Surrogate-model predictions

Calculations on B on C's site next to S on Si's site in 4H-SiC with ML-predicted HSE06 yield a binding energy (Fermi level at the valence band's top) of 1.49 eV.
Calculations on a complex of substitutional lithium on the hafnium sublattice and a copper interstitial in monoclinic HfO2 with ML-estimated HSE06 yield a binding energy of the -1 complex of 2.9 eV.
Calculations on the Na interstitial next to the Li_Ga substitutional defect in wurtzite GaN (space group P63mc) with ML-HSE06 yield an energy lowering upon pairing, Li_Ga(0) + Na_i(+1) → Li_Ga–Na_i(+1) of 0.62 eV.